Surrogate-model predictions

## m-HfO2, K_Hf substitutional defect and interstitial N on neighbouring sites
ML-estimated HSE06 results
remark: shallow levels aren't counted
(0/-1) level measured from the valence band maximum: 1.87 eV